Machine-learning estimates, not calculations

formula  space group  system  functional  remark  result
HfSiO4  I41/amd  Ag on Hf's site next to Nb on Si's site  ML-predicted DFT-HSE06  shallow levels aren't counted  (2-/3-) level relative to the valence band maximum 5.69 eV
molybdenite (MoS2)  P63/mmc, #194  Zr–Si defect pair (Zr_Mo–Si_S)  ML-DFT-HSE06  shallow levels aren't counted  (0/-) level relative to the valence band maximum 0.33 eV
ZrSiO4  I41/amd  Nb on Si's site next to Te on O's site  estimated DFT-HSE06  shallow levels aren't counted  (0/-) level relative to the valence band maximum 5.28 eV
zinc-blende GaAs  F-43m  K on Ga's site next to Te on As's site  ML-predicted DFT-HSE06  shallow levels aren't counted  (0/-) level relative to the valence band maximum 0.31 eV
orthorhombic HfO2  Pca21, #29  Li–Ti defect pair (Li_i–Ti_Hf)  surrogate DFT-HSE06  shallow levels aren't counted  (+/0) level relative to the valence band maximum 3.44 eV
β-Si3N4  P63/m, #176  Ca–Ag defect pair (Ca_Si–Ag_Si)  surrogate DFT-HSE06  shallow levels aren't counted  (-/2-) level relative to the valence band maximum 2.01 eV
wurtzite AlN  -  Mn–Hf defect pair (Mn_i–Hf_Al)  ML-estimated DFT-HSE06  shallow levels aren't counted  (0/-) level relative to the valence band maximum 5.22 eV
4H-SiC  P63mc  interstitial Cu next to interstitial Na  ML-estimated DFT-HSE06  shallow levels aren't counted  (2+/0) level relative to the valence band maximum 2.12 eV